Learned estimates of DFT results for known or invented materials

CsIn(NH2)4 (P4/n, no. 85)
functional: ML-r²SCAN+rVV10
lattice vibrational free energy at 200 K: 186 meV per atom

Th3Zr2Al5ZnAu3 (Pnma, no. 62)
functional: ML-DFT (r2SCAN)
lattice vibrational free energy at 200 K: 2 meV per atom

KMg(CO3)F (P-6c2, no. 188)
functional: ML-DFT (r2SCAN)
lattice vibrational free energy at 200 K: 73 meV per atom

Y5In5Pd2Au3 (Imm2, no. 44)
functional: ML-DFT (r2SCAN)
lattice vibrational free energy at 200 K: -15 meV per atom

Cd2GeO4 (Fddd, no. 70)
functional: ML-DFT (r2SCAN)
lattice vibrational free energy at 200 K: 44 meV per atom

In3C2F (Pm, no. 6)
functional: ML-DFT (r2SCAN)
lattice vibrational free energy at 200 K: 35 meV per atom

Cd2TaVO6 (I4/m, no. 87)
functional: ML-r²SCAN+U
lattice vibrational free energy at 200 K: 45 meV per atom

Ba3GaAlSn2 (Imm2, no. 44)
functional: ML-DFT (r2SCAN)
lattice vibrational free energy at 200 K: -20 meV per atom

CaMnAlO4 (Pnma, no. 62)
functional: ML-r²SCAN+U
lattice vibrational free energy at 200 K: 67 meV per atom

Ge2As2Se5 (P-3m1, no. 164)
functional: ML-DFT (r2SCAN)
lattice vibrational free energy at 200 K: -12 meV per atom

Cr2SnGeO6 (P2_12_12_1, no. 19)
functional: ML-r²SCAN+U
lattice vibrational free energy at 200 K: 62 meV per atom

SrNiSbO6 (P312, no. 149)
functional: ML-DFT (r2SCAN)
lattice vibrational free energy at 200 K: 60 meV per atom

NaBaH3 (Cc, no. 9)
functional: ML-DFT (r2SCAN)
lattice vibrational free energy at 200 K: 78 meV per atom

GdYSi (I4/mmm, no. 139)
functional: ML-DFT (r2SCAN)
lattice vibrational free energy at 200 K: -1 meV per atom

KGd2GeBi2IO12 (P312)
functional: ML-DFT (r2SCAN)
lattice vibrational free energy at 200 K: 45 meV per atom

KNa2V3O9 (P-1, no. 2)
functional: ML-DFT (r2SCAN)
lattice vibrational free energy at 200 K: 54 meV per atom

Al4CuSn4Te16Pd3 (C2/m)
functional: ML-r²SCAN+rVV10
lattice vibrational free energy at 200 K: -13 meV per atom

Ni3S2N4O19 (P1)
functional: ML-r²SCAN+U
lattice vibrational free energy at 200 K: 92 meV per atom

Li2NbF7 (C2/c)
functional: ML-DFT (r2SCAN)
lattice vibrational free energy at 200 K: 47 meV per atom

Zr2Ga (I4/mcm, no. 140)
functional: ML-DFT (r2SCAN)
lattice vibrational free energy at 200 K: 4 meV per atom

TeGe (P2_13, no. 198)
functional: ML-DFT (r2SCAN)
lattice vibrational free energy at 200 K: -17 meV per atom

SrTi3Mn4O15 (R-3, no. 148)
functional: ML-DFT (r2SCAN)
lattice vibrational free energy at 200 K: 68 meV per atom

HgIn2S4 (P-3m1, no. 164)
functional: ML-r²SCAN+rVV10
lattice vibrational free energy at 200 K: 4 meV per atom

Ca2SrWO6 (P21/c)
functional: ML-DFT (r2SCAN)
lattice vibrational free energy at 200 K: 47 meV per atom

YWO4Br (C2/m, no. 12)
functional: ML-DFT (r2SCAN)
lattice vibrational free energy at 200 K: 41 meV per atom

CuMnCrSb4 (Imma, no. 74)
functional: ML-DFT (r2SCAN)
lattice vibrational free energy at 200 K: -5 meV per atom

Be3Mn4Si3O12Se (P-43n, no. 218)
functional: ML-r²SCAN+U
lattice vibrational free energy at 200 K: 80 meV per atom

Mn2PaVO6 (I4/m, no. 87)
functional: ML-r²SCAN+U
lattice vibrational free energy at 200 K: 46 meV per atom

Cr2VTe4 (Cm, no. 8)
functional: ML-DFT (r2SCAN)
lattice vibrational free energy at 200 K: -2 meV per atom

LiZr2V4S10 (R3, no. 146)
functional: ML-DFT (r2SCAN)
lattice vibrational free energy at 200 K: 28 meV per atom

BaCu2P2 (I4/mmm, no. 139)
functional: ML-DFT (r2SCAN)
lattice vibrational free energy at 200 K: 5 meV per atom

CrTe4SeS11 (C2, no. 5)
functional: ML-r²SCAN+rVV10
lattice vibrational free energy at 200 K: 10 meV per atom